Machine-learning estimates, not calculations

surrogate r2SCAN+rVV10 run on cubic LaN(100) on tetragonal AlInAs2(001) [zincblende (100)] finished: work per unit area to separate the interface into two free surfaces = 1 J m⁻²
surrogate r2SCAN+rVV10 run on hexagonal ScB2(11-20) on orthorhombic Co2Si(001) finished: work per unit area to separate the interface into two free surfaces = 3.8 J m⁻²
surrogate r2SCAN+rVV10 run on monoclinic MoO2(100) on face-centered cubic Ag(100) finished: work per unit area to separate the interface into two free surfaces = 1 J m⁻²
surrogate r2SCAN+rVV10 run on tetragonal TiAlN2(110) [rock salt (100)] on cubic MgAu(100) finished: work per unit area to separate the interface into two free surfaces = 1.4 J m⁻²
surrogate r2SCAN+rVV10 run on Fddd TiSi2(111) on Cmc21 Ge2ON2(100) (remark: this method failed a lab check: work of separation) finished: work per unit area to separate the interface into two free surfaces = 2.4 J m⁻²
surrogate r2SCAN+rVV10 run on cubic Laves phase YPt2(110) on orthorhombic NiGe(001) finished: work per unit area to separate the interface into two free surfaces = 2.9 J m⁻²
surrogate r2SCAN+rVV10 run on tetragonal Pd4S(100) on monoclinic ZnV2O6(201) (remark: this method failed a lab check: work of separation) finished: work per unit area to separate the interface into two free surfaces = 1.1 J m⁻²
surrogate r2SCAN+rVV10 run on rhombohedral CaSnF6(11-20) on tetragonal YPO4(110) finished: work per unit area to separate the interface into two free surfaces = 1.1 J m⁻²
surrogate r2SCAN+rVV10 run on cubic CoSi(110) on rhombohedral Ni3Se2(01-12) finished: work per unit area to separate the interface into two free surfaces = 2.4 J m⁻²
surrogate r2SCAN+rVV10 run on L12 CuAu3(110) on rutile IrO2(100) finished: work per unit area to separate the interface into two free surfaces = 1.9 J m⁻²
surrogate r2SCAN+rVV10 run on tetragonal NbAs(001) on trigonal Hf2N2S(01-11) (remark: this method failed a lab check: work of separation) finished: work per unit area to separate the interface into two free surfaces = 2.5 J m⁻²
surrogate r2SCAN+rVV10 run on D022 NbGa3(112) on rhombohedral MgPdF6(01-12) (remark: this method failed a lab check: work of separation) finished: work per unit area to separate the interface into two free surfaces = 3 J m⁻²
surrogate r2SCAN+rVV10 run on I4/mmm ZrAl3(001) on P-3m1 SnSe2(0001) (remark: this method failed a lab check: work of separation) finished: work per unit area to separate the interface into two free surfaces = 1.9 J m⁻²
surrogate r2SCAN+rVV10 run on tetragonal NbAs(001) on NaCl-type LiH(100) (remark: this method failed a lab check: work of separation) finished: work per unit area to separate the interface into two free surfaces = 1.2 J m⁻²
surrogate r2SCAN+rVV10 run on Y(0001) bonded to BaO-terminated BaTiO3(001) (remark: this method failed a lab check: a work of adhesion's change between two substrates) finished: reversible work per unit area to separate the interface into two free surfaces = 1.1 J m⁻²
surrogate r2SCAN+rVV10 run on P42/mnm Ti2N(110) on I41/a NbO2(100) (remark: this method failed a lab check: work of separation) finished: work per unit area to separate the interface into two free surfaces = 4.1 J m⁻²
surrogate r2SCAN+rVV10 run on I41/amd Mo2N(101) on F-43m BP(110) (remark: this method failed a lab check: work of separation) finished: work per unit area to separate the interface into two free surfaces = 3.8 J m⁻²
surrogate r2SCAN+rVV10 run on cubic Si(111) on rhombohedral AlF3(10-14) finished: work per unit area to separate the interface into two free surfaces = 1 J m⁻²
surrogate r2SCAN+rVV10 run on I-42d CuGaS2(110) on F-43m HoNiSb(110) finished: work per unit area to separate the interface into two free surfaces = 1.3 J m⁻²
surrogate r2SCAN+rVV10 run on Fm-3m NaCl(110) on I4mm Pb2ZrTiO6(110) [perovskite (100)] finished: work per unit area to separate the interface into two free surfaces = 0.8 J m⁻²
surrogate r2SCAN+rVV10 run on tetragonal V3B2(201) on cubic Pd3Sn(100) finished: work per unit area to separate the interface into two free surfaces = 4.3 J m⁻²
surrogate r2SCAN+rVV10 run on cubic YSe(100) on cubic TiPtGe(100) (remark: this method failed a lab check: work of separation) finished: work per unit area to separate the interface into two free surfaces = 2.1 J m⁻²
surrogate r2SCAN+rVV10 run on tetragonal Sr4As2O(101) on tetragonal RbAgO(110) finished: work per unit area to separate the interface into two free surfaces = 0.6 J m⁻²
surrogate r2SCAN+rVV10 run on I-42d CdSnP2(110) on C2/m SrBi2O4(100) finished: work per unit area to separate the interface into two free surfaces = 0.5 J m⁻²
surrogate r2SCAN+rVV10 run on F-43m ZrCoBi(100) on Pbam PbZrO3(001) finished: work per unit area to separate the interface into two free surfaces = 1.8 J m⁻²
surrogate r2SCAN+rVV10 run on Ce(111) bonded to VC(110) (remark: this method has passed no lab check, and failed one on pairs that react) finished: reversible work per unit area to separate the interface into two free surfaces = 4.4 J m⁻²
surrogate r2SCAN+rVV10 run on trigonal BaZnO2(0001) on SiC(111)A (F-43m) finished: work per unit area to separate the interface into two free surfaces = 3.2 J m⁻²
surrogate r2SCAN+rVV10 run on TiSi2(010) (Fddd) on cubic YPd3(111) finished: work per unit area to separate the interface into two free surfaces = 3.1 J m⁻²
surrogate r2SCAN+rVV10 run on α-Ta(111) on cubic Fe(100) finished: work per unit area to separate the interface into two free surfaces = 4.6 J m⁻²
surrogate r2SCAN+rVV10 run on orthorhombic Pd3S(001) on cubic TaC(100) finished: work per unit area to separate the interface into two free surfaces = 2.2 J m⁻²
surrogate r2SCAN+rVV10 run on tetragonal TiAlN2(001) [rock salt (100)] on NaCl-type ErAs(100) finished: work per unit area to separate the interface into two free surfaces = 1.8 J m⁻²
surrogate r2SCAN+rVV10 run on cubic Ba3SnO(110) on monoclinic CoGe(001) finished: work per unit area to separate the interface into two free surfaces = 1.7 J m⁻²